C<sub>12</sub>H<sub>22</sub>Ge<sub>2</sub>Se<sub>2</sub>Te<sub>2</sub> (P-1)
functional: ML-r²SCAN+rVV10
remark: without LO-TO splitting
highest zone-center phonon frequency: 3152 cm-1

a-P<sub>0.53</sub>Hf<sub>0.24</sub>Sr<sub>0.23</sub>O<sub>2.035</sub>
functional: ML-r²SCAN+rVV10
remark: a learned potential made the glass
formation energy: -3.03 eV/atom

MgS<sub>0.625</sub>Se<sub>0.25</sub>Te<sub>0.125</sub>/In<sub>x</sub>Ga<sub>1−x</sub>As (x = 0.75) heterojunction, (110) orientation, at the in-plane lattice constant of InP
functional: ML-HSE06 + SOC
remark: this method failed a lab check
electron barrier from the first layer into the second: -1.12 eV

Ba<sub>5</sub>As<sub>4</sub>O<sub>15</sub> (P-3m1), Ba vacancy diffusion, ion charge: 2, path: the easiest
functional: ML-r²SCAN on a learned potential's paths
migration barrier: 1.15 eV

ordered In<sub>0.25</sub>Al<sub>0.75</sub>P (P-43m)
functional: ML-r2SCAN
mean linear thermal expansion at 300 K: 3.9 ppm/K

ErNbO4 (C2/c), O-site vacancy
functional: ML-DD-RSH-CAM
remark: further charges may be stable; 4f levels left out
transition level above valence band (0/-1): 5.47 eV

YInO<sub>3</sub>/PbTiO<sub>3</sub> heterojunction, (001) orientation, at the in-plane lattice constant of SrSnO<sub>3</sub>
functional: an ML model of a dielectric-dependent hybrid + SOC
remark: this method failed a lab check
electron barrier from the first layer into the second: -1.47 eV

Fe3Al2Si3O12 (P-1), (001) surface, from the bulk band edges
functional: ML-r²SCAN+U
ionization energy: 5.68 eV